Y₃Ni₇Rh₄ in Cmmm was studied in ML-r2SCAN meta-GGA, where its ω_p equals 3.4 eV.
Within ML-r2SCAN meta-GGA, Sc₂Pd₄InZr in P3̄m1 is found to have an ω_p of 4.2 eV.
Within ML-r2SCAN meta-GGA, LaCo₆Si₄ in P6̄m2 is found to have an intraband plasma energy at the r2SCAN level of 2.1 eV.
Ba₅GaIn₄ in P4/mmm was studied in ML-r2SCAN meta-GGA, where its ω_p equals 4.0 eV.
Within ML-r2SCAN meta-GGA, Hf₂Pd₃AgAl₂ in P3m1 is found to have an ω_p of 3.8 eV.
Within ML-r2SCAN meta-GGA, Ba₃YMn₂Ir₆ in I4/mmm is found to have an ω_p of 2.7 eV.
Sc₂PuSe in R3̄m was studied in ML-r2SCAN meta-GGA, where its ω_p equals 1.6 eV.
Within ML-r2SCAN meta-GGA, ScFe₂AsPd₈ in P4/mmm is found to have an ω_p of 2.9 eV.